Please note that all values here are machine-learned estimates of the indicated method's results, not actual calculations or measurements. Some random noise has been added.

The estimated HSE06 result for the pairing energy (isolated neutral defects minus neutral pair, positive if bound) of an extra Pt atom between lattice sites directly beside interstitial Au in β-Ga2O3 is about 2.6 eV.
The table lists the estimated r2SCAN relaxed film-substrate work of separation for the Pb(111)-on-Ti-ended 211 MAX-type Ti2AlC(0001) interface carrying 2.8e14 atoms/cm² of Ti (remark: not checked against measurements) as 2.5 J/m².
Density functional theory with estimated r2SCAN puts the segregation energy (best interface site versus semiconductor bulk, negative values favour pile-up) for Mo at an interstitial site located at the Si(110)/Gd3Si5 (AlB2 type with ordered vacancies) boundary (remark: an idealized interface) at about -2.7 eV.
For the pairing energy (isolated neutral defects minus neutral pair, positive if bound) of the first-neighbour pair formed by Sr at a site normally held by W and Ti at a site normally held by W in bulk 2H-WS2, estimated HSE06 yields about 0.94 eV.
The binding energy (drop in energy from two distant neutral defects to one neutral pair) that estimated HSE06 assigns to the first-neighbour pair formed by the Sc_Ge substitutional defect and substitutional B on the Si site in SiGe, ordered as zinc blende (the real alloy is random) is 0.7 eV.
With estimated r2SCAN+rVV10, the relaxed work of separation (cost per unit area of detaching the film, with the impurity on the more favourable face) for Pt(111) bonded to andalusite-type Al2SiO5(001) with S impurities at 4.1e14 cm⁻² in between (remark: this method failed a lab check: a work of adhesion's change between two substrates) is 0.7 J/m².
For one Nb atom in an interstitial position at the interface of Pd on Si(001) (remark: an idealized interface), the estimated r2SCAN segregation energy (dopant energy at the best interface site minus that inside the semiconductor) is -2.3 eV.
The predicted binding energy (energy released when two neutral defects form a neutral pair) for the Sb_Si substitutional defect adjacent to substitutional P on the Si site in Si, using estimated HSE06, is 0.8 eV.
The estimated HSE06 prediction for the defect-pair binding energy of SiGe, ordered as zinc blende (the real alloy is random) with S occupying one Ge site sitting right next to the Hf_i defect (remark: all defects neutral) is about 1.80 eV.
Result for B at a site normally held by Si placed at the PdGe-on-Si(111) interface (remark: an idealized interface), estimated r2SCAN level, segregation energy per atom (most stable interface position minus a position inside the semiconductor): -0.4 eV.
Next is bixbyite Sc2O3 with Ta at an interstitial site sitting right next to Na on the Sc sublattice, where estimated HSE06 puts the neutral-pair binding energy at about 6.5 eV.
Checked the estimated HSE06 neutral binding energy (referenced to the two isolated neutral defects, positive if pairing is favoured) for the nearest-neighbour pair of substitutional Sc on the Si site and the Fe_i defect in SiGe, ordered as zinc blende (the real alloy is random) and got 1.6 eV.
The entry for an interface between HfGe (FeB type) and Ge(110) containing As on the Ge sublattice (remark: an idealized interface) records the estimated r2SCAN dopant segregation energy (best interface site relative to the semiconductor interior, negative if the interface is preferred) as about -0.86 eV.
The estimated r2SCAN prediction for the film-substrate work of separation (including relaxation, with the impurity remaining on the surface where it is more stable) of Ga2O3(010) (β-gallia structure) coated with Al(001), with 0.92 ML of O at the boundary (remark: not checked against measurements) is about 2.09 J/m².
The entry for an interstitial Sc atom at the interface of SiGe(110) with an overlayer of Cr3Si (A15) (remark: an idealized interface) records the estimated r2SCAN interfacial segregation energy (energy at the preferred interface site, taking the semiconductor interior as zero) as -2.4 eV.
Based on estimated HSE06, the neutral binding energy (referenced to the two isolated neutral defects, positive if pairing is favoured) for one Na atom in an interstitial position and substitutional Cl on the O site on neighbouring sites in SnO is estimated at 0.7 eV.
